Properties predicted by machine learning (not calculations).

[ML-r2SCAN+rVV10 shifted to the HSE06 gap] K₃Po₃Sn (space group Ima2, orthorhombic): static index of refraction (electronic only) = 2.68
[ML-r2SCAN+rVV10 shifted to the HSE06 gap] Cr₄FeH₈O₃Si₆ (space group P1̄, triclinic): static index of refraction (electronic only) = 2.99
[ML-r2SCAN+U shifted to the HSE06 gap] Mg₈Ni₇O₂₄Pd (space group P2₁2₁2₁, orthorhombic): static index of refraction (electronic only) = 2.55
[ML-r2SCAN shifted to the HSE06 gap] H₈MoO₂₀P₆Pd₂ (space group P1̄, triclinic): static index of refraction (electronic only) = 1.69
[ML-r2SCAN shifted to the HSE06 gap] KNpO₆Ta (space group P1, triclinic): static index of refraction (electronic only) = 1.96
[ML-r2SCAN+rVV10 shifted to the HSE06 gap] Cl₆LaRbSr (space group P3̄1c, trigonal): static index of refraction (electronic only) = 1.582
[ML-r2SCAN+U shifted to the HSE06 gap] Ga₂MgO₆Pb (space group R3, rhombohedral): static index of refraction (electronic only) = 2.07
[ML-r2SCAN+rVV10 shifted to the HSE06 gap] CsPaRb₂S₄ (space group P2/m, monoclinic): static index of refraction (electronic only) = 2.09